Learned estimates of DFT results for materials that may not exist

rubidium germanide (RbGe) (I4_1/acd, No. 142) was studied in ML-HSE06, on the structure from r2SCAN, where its ε∞ (HSE06) equals 6.65.
Within ML-HSE06, Sn3TeS8 (R-3m, No. 166) is found to have a high-frequency dielectric constant of 7.80.